1. Ca0.5Pb0.5SnO3–Ba0.5Pb0.5SnO3 heterointerface, (001) orientation, at the in-plane lattice constant of AgNbO3: an ML model of a dielectric-dependent hybrid + SOC (remark: this method failed a lab check) electron barrier from the first layer into the second -0.93 eV
2. orthorhombic BaPd(010) contact to cubic ceria(110): ML-r2SCAN+rVV10 with HSE06 band edges (remark: this method failed a lab check) electron barrier 0.74 eV